Estimates for ideal, clean interfaces

Crystal; Method; Work of separation [J/m^2]
Fm-3m Pd(100) on Pm-3m TmAu(110); ML-estimated r2SCAN+rVV10; 3.91